Output of a DFT surrogate for known or invented materials (not simulated directly):

Calculations on Fm-3m Pt(111) on P-3m1 MgO2H2(0001), fit 2 with ML-r2SCAN+rVV10 with HSE06 band edges (remark: this method failed a lab check) yield a Schottky barrier height for electrons of 5.45 eV.
Calculations on Fm-3m Ir(111) on Cmcm SnSe(010) with ML-r2SCAN+rVV10 (remark: this method failed a lab check) yield a work per unit area to separate the interface into two free surfaces of 1.72 J/m².
Calculations on glassy (HfO2)0.788(P2O5)0.127(Nb2O5)0.085 with ML-r2SCAN with HSE06's shift (remark: a learned potential made the glass; this method failed a lab check) yield an estimated band gap energy by the Tauc method of 4.53 eV.
Calculations on the Cr_Mg–Mg_Cr double antisite in CrMgO3 [No. 11] (charge: 0) with ML-r2SCAN+U yield a swap energy ΔE_swap for two nearby atoms of 0.93 eV.